Values estimated by a neural network:

Calculations on non-crystalline Zr-Ge-P (38 at.% Ge and 9 at.% P, balance Zr) with ML-r²SCAN (remark: a learned potential made the glass) yield a static dielectric constant of 18.4.
With ML-r²SCAN, we obtain for amorphous B60Si40 oxynitride with 50% N (remark: a learned potential made the glass) a static dielectric constant of 4.88.